Rough figures, taken from calculations and perturbed at random

compound; space group; system; functional; remark; result
InP; F-43m; Pt interstitial [+1], zinc-blende, unpaired electrons: 1; approximate r2SCAN; -; migration energy (in all three dimensions) 1.47 eV
InGaZnO4; P2/m; Zr_int, q = +4, ordered crystalline; approximate r2SCAN; In r2SCAN a form with the displaced host atom further from the guest, or the host further rearranged, lies up to 0.9 eV below the lowest compact form; migration energy (along [0 1 0]) 1.72 eV
rhombohedral LaAlO3; -; Pt interstitial carrying total charge 0; approximate HSE06; -; energy barrier for diffusion (excluding formation) (in all three dimensions) 0.85 eV
zinc-blende GaP; -; interstitial Mo with charge 0; approximate HSE06; "If the spin changes on the way, to 4 unpaired electrons, the barrier in r2SCAN could be as low as 1.72 eV; If the spin changes on the way, to 4 unpaired electrons, the barrier in HSE06 could be as low as 1.74 eV; If the spin changes on the way, to 2 unpaired electrons, the barrier in r2SCAN in the smaller cell could be as low as 2.10 eV"; rate-limiting migration barrier (in all three dimensions) 2.37 eV
TiO2; -; interstitial Pd atoms carrying total charge +2, rutile; approximate r2SCAN; -; activation energy for migration (along [0 0 1]) 1.21 eV
CdTe; F-43m; Cl on Te moving with a neighbouring V_Te [+1], zinc-blende; approximate r2SCAN; The lowest form's or the saddle's largest moves, in the smaller cell and then in HSE06, add up to over 0.8 Å, so HSE06's value is less sure; diffusion barrier (in all three dimensions) 1.67 eV
rhombohedral LiTaO3; -; Au in interstitial configuration [+3]; approximate r2SCAN; -; long-range migration barrier (in all three dimensions) 1.69 eV
Y2O3; Ia-3; Fe interstitial with charge +3, bixbyite, unpaired electrons: 5; approximate r2SCAN; -; kinetic barrier to long-range diffusion (in all three dimensions) 1.06 eV
rutile GeO2; -; interstitial Cl atoms, q = -1; approximate HSE06; In r2SCAN a form with the displaced host atom further from the guest, or the host further rearranged, lies up to 0.3 eV below the lowest compact form; energy barrier for diffusion (excluding formation) (along [0 0 1]) 0.58 eV
GaSb; F-43m; diffusing B interstitials in the +1 charge state, zinc-blende; approximate r2SCAN; -; activation energy for migration (in all three dimensions) 0.79 eV
HfSiO4; I41/amd; S on interstitial sites with charge -2, zircon-type; approximate HSE06; In r2SCAN a form with the displaced host atom further from the guest, or the host further rearranged, lies up to 0.7 eV below the lowest compact form; long-range migration barrier (along [0 0 1]) 0.35 eV
AlN; -; substitutional B on the Al sublattice diffusing with a Al vacancy [-3], wurtzite; approximate HSE06; -; migration enthalpy (within the (0 0 1) plane) 1.83 eV
Ge; Fd-3m; As interstitial [0], diamond-cubic, unpaired electrons: 1; approximate r2SCAN; -; activation energy for migration (in all three dimensions) 0.02 eV
ZnO; -; Ti_Zn bound to a nearest-neighbour Zn vacancy carrying total charge 0, wurtzite; approximate r2SCAN; -; migration enthalpy (within the (0 0 1) plane) 1.31 eV
rock-salt ZrN; -; vacancy-mediated Ga_Zr (V_Zr partner); approximate r2SCAN; The lowest form has the vacancy as far from the guest as the definition allows, so they may repel, and be kept together only by the definition; energy barrier for diffusion (excluding formation) (in all three dimensions) 3.93 eV
GaN; P63mc; migration of interstitial zirconium, wurtzite, charge +2; approximate r2SCAN; -; migration barrier (within the (0 0 1) plane) 1.9 eV